Machine-learning estimates (not simulated directly)

Crystal, Symmetry, Theory, Plasma energy [eV]
TiSi2TeRu3O, P-3m1, ML-r2SCAN meta-GGA, 3.05
Zn₂Mg₃Sr₃, #189, ML-r2SCAN meta-GGA, 3.97
SnPt₇P₂, #139, ML-r2SCAN meta-GGA, 4.08
Sn₂GaCu₇, #139, ML-r2SCAN meta-GGA, 7.06
AuY₆Se₃S₂, #12, ML-r2SCAN meta-GGA, 2.73
LaSn₂, #140, ML-r2SCAN meta-GGA, 4.48
MnAsSe₄, #12, ML-r2SCAN+rVV10, 2.16
Al5Cu14AgAu5, I-4, ML-r2SCAN meta-GGA, 5.08